Neural-network predictions for possibly hypothetical materials

| Formula | Method | Remark | Barrier height Φ_Bn [eV] |
|---|---|---|---|
| B6P(10-11) contacted by IrSi(101) | ML-r2SCAN+rVV10 with HSE06 band edges | this method failed a lab check | 1.7 |